# Surrogate-model predictions (not calculations)

GaN(0001) covered by Ni5Ga3
functional: ML-r²SCAN
interface energy: 1.65 J/m²